Estimates for ideal, clean interfaces

When Zr3Ge(100) [P4_2/n] on top of SnO(001) [P4/nmm] is calculated with estimated r²SCAN+rVV10 (remark: this method failed a lab check: work of separation), the work of separation is 1.58 J/m². When Pm-3m FeRh(110) on Imma SiB3(010) is calculated with estimated r²SCAN+rVV10 (remark: this method failed a lab check: work of separation), the work of separation is 3.34 J/m². When Ag(100) [Fm-3m] on top of Yb(100) [Fm-3m] is calculated with estimated r²SCAN+rVV10, the work of separation is 2.04 J/m². When Cu(111)/B-terminated aluminium diboride-type MgB2(0001) is calculated with estimated r²SCAN+rVV10 (remark: this method has passed no lab check, and failed one on pairs that react), the work of separation is 4.03 J/m². When Sr2Nb5O9(001) [P4/mmm] on top of ScB2(11-20) [P6/mmm] is calculated with estimated r²SCAN+rVV10, the work of separation is 2.02 J/m². When Fd-3m MgAl2O4(110) on Pnma LaGaO3(001) is calculated with estimated r²SCAN+rVV10, the work of separation is 2.85 J/m². When P42/mnm MoO2(101) on I4/mmm TiGa3(001) is calculated with estimated r²SCAN+rVV10, the work of separation is 2.71 J/m². When CoAl(110) [Pm-3m] on top of LaYO3(001) [Pnma] is calculated with estimated r²SCAN+rVV10 (remark: this method failed a lab check: work of separation), the work of separation is 1.53 J/m².